Source of all values: a machine-learned model estimating the named method's output, not calculations or measurements. Some random noise has been added.

Modelling the Mo_i defect held at a single Be2V defect in diamond-cubic Ge (Fd-3m) with ML-predicted HSE06, one finds that the neutral-interstitial binding energy is 2.49 eV.
The segregation energy (best interface site versus semiconductor bulk, negative values favour pile-up) for a single Cu interstitial at the a-Dy₂O₃/SiGe(100) interface (remark: an idealized interface; a learned potential made the glass), according to ML-predicted r²SCAN, is -1.6 eV.
According to ML-predicted HSE06, the overall binding energy for the vacancy-centred N3MgV cluster in silicon-I (remark: all defects neutral) equals 8.60 eV.
This section concerns a Li_{Ge}-Pd_{i} pair in zinc-blende Si0.5Ge0.5 (atomically ordered alloy), whose binding energy (positive if they attract) (between neutral defects) in ML-predicted HSE06 is 3.15 eV.
For a system consisting of the C–Li complex (C_O–Li_i) in alpha-quartz silica, the ML-predicted HSE06 binding energy (positive if they attract) (between neutral defects) is 4.03 eV.
The ML-predicted r²SCAN functional places the work of separation after relaxation for Cu(111) on Nb-ended NbB₂(0001) with an amount of H equivalent to 2/3 ML where the two meet (remark: not checked against measurements) at about 2.2 J/m2.
The ML-predicted HSE06 value of the interstitial binding energy (relative to the existing neutral cluster and a distant neutral interstitial, positive if bound) for one Mn atom in an interstitial position held at the SV complex in diamond cubic Si (Fd-3m) is 3.02 eV.
With exchange and correlation described by ML-predicted HSE06, the complex binding energy (neutral pair from neutral constituents, positive means attraction) for the Pd–Cu complex (Pd(Si)–Cu(i)) in zinc-blende GeSi (compositionally ordered alloy) is about 1.9 eV.
For the complex formed by substitutional N on the P site and substitutional Cl on the P site in zinc-blende gallium phosphide, ML-predicted HSE06 gives the binding energy E_b (neutral pair from neutral constituents, positive = bound) as 0.6 eV.
We consider Mo₂N(001) coated with Re(0001), with 1.2e15 Cl atoms per square centimetre at the boundary (remark: not checked against measurements), for which the ML-predicted r²SCAN relaxed work of adhesion is 1.84 J/m2.
As for the C$_{\mathrm{i}}$-H$_{\mathrm{i}}$ associate in zinc-blende SiGe (an ordered alloy), the complex binding energy (energy cost of separating the pair) for neutral defects with ML-predicted HSE06 comes out at about 2.6 eV.
Question: For S on O's site next to Ti on Al's site in theta-Al2O3 (C2/m), what is the binding energy E_b (> 0 is attractive) for neutral pair from neutral constituents in ML-predicted HSE06? Answer: -0.2 eV.
With ML-predicted r²SCAN, the interfacial segregation energy for one Be atom in place of a host Si atom located at the Si(100)/BaSi (relaxed from COD 2311051) boundary (remark: an idealized interface) is -1.17 eV.
For the Cr interstitial where YRh meets Si(100) (remark: an idealized interface), the interfacial segregation energy (energy at the preferred interface site, taking the semiconductor interior as zero) expected from ML-predicted r²SCAN is about -1.46 eV.
At the ML-predicted r²SCAN level, the energy of segregation (dopant at the optimal interface site minus dopant in the semiconductor) for an interstitial Hf atom at the interface of CaGe on SiGe(100) (remark: an idealized interface) is -1.7 eV.
